## tetragonal YTi₂Ga₄ [I4/mmm]
ML-r²SCAN results
B0: 102 GPa

## cubic BiMn₃O₈ [P4₃32]
ML-HSE results
predicted VBM–CBM gap: 1.92 eV